All values below are estimates from a machine-learned model of what the named method would give, not calculations or measurements. Some random noise has been added.

The predicted relaxed adhesion energy (work per area to split the interface, minimized over which surface keeps the impurity) for Sb(0001) on Nb-ended NbB2(0001) (aluminium diboride structure) with 2.00 ML of F where the two meet (remark: not checked against measurements), using surrogate r2SCAN, is about 0.1 J/m2.
Surrogate r2SCAN+rVV10 predicts the relaxed film-substrate work of separation for Tl(0001) on Ga2O3(100) (β-gallia structure) with 8.5 atoms of P per square nanometre between them (remark: this method failed a lab check: a work of adhesion's change between two substrates) to be 0.3 J/m2.
Modelling In(101) on Al-ended V2AlC(0001) (211 MAX structure) with an amount of B equivalent to 0.43 ML trapped beneath the film (remark: this method has passed no lab check, and failed one on pairs that react) with surrogate r2SCAN+rVV10, one finds that the relaxed work of separation is 1.2 J/m².
In the case of the Au(111)-on-BaWO4(001) (scheelite structure) interface carrying 2.1e14 atoms/cm² of S (remark: this method failed a lab check: a work of adhesion's change between two substrates), the work of adhesion (energy per area to part the interface into relaxed surfaces, leaving the impurity where the energy is lower) from surrogate r2SCAN+rVV10 is 0.4 J/m².
The surrogate r2SCAN work of separation (relaxed, with the impurity staying on whichever surface gives the lower energy) for an interface holding Mg impurities at 8.6e14 cm⁻² between Ru(0001) and MoO2(-101) (tugarinovite structure) (remark: not checked against measurements) is 1.6 J/m².
Surrogate r2SCAN+rVV10 puts the work of adhesion (energy per area to part the interface into relaxed surfaces, leaving the impurity where the energy is lower) for Co(0001) in contact with orthorhombic perovskite-type LaScO3(100) across an interface containing 8.0 H atoms per square nanometre (remark: this method failed a lab check: a work of adhesion's change between two substrates) at 0.9 J/m².
Q: What is the surrogate r2SCAN work of separation (relaxed separated slabs minus the joined interface, per unit area, with the impurity on its preferred side) for the interface between W(110) and anti-CdI2-type Nb2C(0001) containing 3.5e14 Cr atoms per square centimetre (remark: not checked against measurements)? A: 4.3 J/m².
Here the relaxed work of adhesion for LaScO3(100) (orthorhombic perovskite structure) covered first with Cl at a dose of 1.4e15 cm^-2 and then with Zn(0001) (remark: this method failed a lab check: a work of adhesion's change between two substrates) is given by surrogate r2SCAN+rVV10 as 0.5 J/m2.
The work of separation (relaxed, with the impurity staying on whichever surface gives the lower energy) for Tl(0001) on PtCoO2(11-20) (delafossite structure) with an amount of O equivalent to 1.38 ML between them (remark: this method has passed no lab check, and failed one on pairs that react), according to surrogate r2SCAN+rVV10, is 1.36 J/m2.
The short answer is that the surrogate r2SCAN work of separation after relaxation for Cr(110)/matlockite-type LaOBr(001) with 9.7e14 Cl atoms per square centimetre between film and substrate (remark: not checked against measurements) is 0.02 J/m2.
The predicted work of separation (relaxed, with the impurity staying on whichever surface gives the lower energy) for a layer of Ni(001) on a substrate of RuO2(110) (rutile structure) with C at a dose of 1.1e15 cm^-2 sandwiched between them (remark: this method has passed no lab check, and failed one on pairs that react), using surrogate r2SCAN+rVV10, is 1.97 J/m2.
Within the surrogate r2SCAN approximation, the interfacial work of separation for the Ni(111)/HfO2(001) (baddeleyite structure) boundary decorated with B at an areal density of 7.6 nm^-2 (remark: not checked against measurements) takes the value 1.7 J/m².
With exchange and correlation described by surrogate r2SCAN+rVV10, the work of separation (relaxed separated slabs minus the joined interface, per unit area, with the impurity on its preferred side) for the Sn(100)/Ga2O3(100) (β-gallia structure) junction incorporating 7.3 atoms of O per square nanometre (remark: this method failed a lab check: a work of adhesion's change between two substrates) is 0.7 J/m2.
The entry for Ni(111) deposited over an amount of C equivalent to 0.42 ML on bismite-type Bi2O3(-101) (remark: this method failed a lab check: a work of adhesion's change between two substrates) records the surrogate r2SCAN+rVV10 work of adhesion (energy per area to part the interface into relaxed surfaces, leaving the impurity where the energy is lower) as about 1.10 J/m2.
The surrogate r2SCAN data give the work of separation (relaxed, with the impurity staying on whichever surface gives the lower energy) for W(110) on Ti-ended Mn5Si3-type Ti5Si3(0001) with 6.3 atoms of B per square nanometre between them (remark: not checked against measurements) as 4.7 J/m2.
